Surrogate-model predictions

estimated r²SCAN+rVV10 run on rhombohedral ZnPdF6(01-12) covered by orthorhombic NbB(010) (remark: this method failed a lab check: work of separation) finished: work of separation = 5.92 J/m²
estimated r²SCAN+rVV10 run on cubic MgPd(111) covered by cubic HfRu(111) finished: work of separation = 4.5 J/m²
estimated r²SCAN+rVV10 run on Fm-3m RbI(110) on P21/m HfS3(001) finished: work of separation = 0.25 J/m²
estimated r²SCAN+rVV10 run on P6/mmm LaZn5(10-10) on P4/nmm LaOCl(001) (remark: this method failed a lab check: work of separation) finished: work of separation = 0.62 J/m²
estimated r²SCAN+rVV10 run on Pmn21 Cu2MgSiS4(010) on P-3m1 MgCl2(0001) finished: work of separation = 0.21 J/m²
estimated r²SCAN+rVV10 run on cubic GaN(111)A covered by trigonal TiSe2(0001) (remark: this method failed a lab check: work of separation) finished: work of separation = 1.56 J/m²
estimated r²SCAN+rVV10 run on I4/mmm WSi2(001) on Pnnm PtGe2(010) finished: work of separation = 2.35 J/m²
estimated r²SCAN+rVV10 run on tetragonal Zr5Te4(110) covered by L12 HfIr3(100) finished: work of separation = 2.79 J/m²
estimated r²SCAN+rVV10 run on PbFCl-type NdSF(001) covered by hexagonal WSe2(0001) finished: work of separation = 0.3 J/m²
estimated r²SCAN+rVV10 run on tetragonal CoSn2(101) covered by rhombohedral Ni3Se2(10-11) finished: work of separation = 1.23 J/m²
estimated r²SCAN+rVV10 run on trigonal Ge2Sb2Te5(0001) covered by orthorhombic TiSi(001) (remark: this method failed a lab check: work of separation) finished: work of separation = 0.88 J/m²
estimated r²SCAN+rVV10 run on Mg(0001) on AlN(10−10) (wurtzite structure) (remark: this method failed its lab check) finished: work of separation = 1.55 J/m²
estimated r²SCAN+rVV10 run on Fm-3m VN(100) on Fd-3m TiW(110) [bcc (110)] finished: work of separation = 3.81 J/m²
estimated r²SCAN+rVV10 run on orthorhombic Pd3S(001) covered by hexagonal AuSn(0001) finished: work of separation = 2.44 J/m²
estimated r²SCAN+rVV10 run on hexagonal BeO(10-10) covered by MAX-phase V2GaC(0001) (remark: this method failed a lab check: work of separation) finished: work of separation = 1.49 J/m²
estimated r²SCAN+rVV10 run on Pm-3m HoRh(110) on P-3m1 Ba3MgNb2O9(11-20) (remark: this method failed a lab check: work of separation) finished: work of separation = 1.78 J/m²
estimated r²SCAN+rVV10 run on tetragonal MgH2(110) covered by orthorhombic W2C(111) (remark: this method failed a lab check: work of separation) finished: work of separation = 2.54 J/m²
estimated r²SCAN+rVV10 run on cubic BAs(111)A covered by monoclinic Ag2SiS3(10-1) finished: work of separation = 0.81 J/m²
estimated r²SCAN+rVV10 run on rhombohedral Cs2O(0001) covered by cubic InAs(111)A finished: work of separation = 0.32 J/m²
estimated r²SCAN+rVV10 run on Ir(111) bonded to Sn-terminated SrSnO3(010) (remark: this method failed a lab check: a work of adhesion's change between two substrates) finished: work of separation = 2.13 J/m²
estimated r²SCAN+rVV10 run on P6/mmm TaB2(10-11) on Im-3m Ir3Ge7(110) finished: work of separation = 2.39 J/m²
estimated r²SCAN+rVV10 run on NiAl(110) on PdCoO2(01−12) (delafossite structure) (remark: this method has passed no lab check, and failed one on pairs that react) finished: work of separation = 2.38 J/m²
estimated r²SCAN+rVV10 run on orthorhombic BaI2(001) covered by α-MoGe2(100) (remark: this method failed a lab check: work of separation) finished: work of separation = 0.64 J/m²
estimated r²SCAN+rVV10 run on tetragonal CuAu(101) covered by orthorhombic PdSi(011) finished: work of separation = 2.42 J/m²